Neural-network predictions for real and hypothetical materials:

Within ML-HSE06 with spin–orbit coupling, InP$_{0.875}$As$_{0.125}$/In$_{0.3125}$Ga$_{0.6875}$As$_{0.8125}$P$_{0.1875}$ on MgS(110) (remark: this method failed a lab check) is found to have a valence band offset of InAs$_{0.125}$P$_{0.875}$ with respect to In$_{0.3125}$Ga$_{0.6875}$As$_{0.8125}$P$_{0.1875}$ of -0.19 eV.